Calculated results with some random noise added

| crystal | symmetry | case | theory | remark | result |
|---|---|---|---|---|---|
| rock-salt MgO | - | pair made of an O vacancy and B replacing Mg | approximate DFT-HSE06 | B_Mg–v_O can rearrange into a lower defect | (0/-) defect level above the top of the valence band 6.14 eV |
| monoclinic HfO2 | P2_1/c, No. 14 | pair made of Sn replacing Hf and Al replacing Hf | approximate DFT-HSE06 | - | (0/-) defect level above the top of the valence band -0.04 eV |
| anatase (O2Ti) | - | pair made of H at an interstitial site and a Ti vacancy | approximate DFT-HSE06 | the host may rearrange around v_Ti–H_i(+1) | (+/3-) defect level above the top of the valence band 1.78 eV |
| tetragonal O3SrTi | - | pair made of Sc replacing Ti and Al replacing Ti | approximate DFT-HSE06 | sensitive to the host's soft mode; the perfect host can distort, which the reference lacks | E_bind (EF at the CBM, positive = bound) 0.14 eV |
| cubic O3Y2 | Ia-3, No. 206 | pair made of Zr replacing Y and Zr replacing Y | approximate DFT-HSE06 | - | E_bind (Zr_Y⁻ + Zr_Y⁻ ⇌ (Zr_Y-Zr_Y)²⁻, positive = bound) -0.01 eV |
| Si-I | - | pair made of O at an interstitial site and a substitutional Te impurity | approximate DFT-HSE06 | - | E_bind (neutral pair from neutral constituents, positive = bound) 0.23 eV |
| w-AlN | - | pair made of Hf replacing Al and B replacing Al | approximate DFT-HSE06 | - | E_bind (EF at midgap, positive = bound) 0.65 eV |
| theta-Al2O3 | - | pair made of F replacing O and F replacing O | approximate DFT-HSE06 | - | E_bind (F_O⁻ + F_O⁰ ⇌ (F_O-F_O)⁻, positive = bound) 1.1 eV |